Output of a DFT surrogate for known or invented materials.

We ran ML-r2SCAN and r2SCAN+rVV10 on orthorhombic Al3PS3 (space group Pmn21) and found that its electronic polarisability is 21.6 Å³ per formula unit.
When orthorhombic Zn3Ru2O7 (space group Cmc21) is calculated with ML-PBEsol+U, the electronic polarisability is 23.2 Å³ per formula unit.
We ran ML-HSE06 hybrid DFT on monoclinic Gd15Ti9O40 (space group Pm) and found that its electronic polarisability is 78 Å³ per formula unit.
When orthorhombic Al2GaSnTe5AsSe (space group Amm2) is calculated with ML-HSE06 hybrid DFT, the electronic polarisability is 58.8 Å³ per formula unit.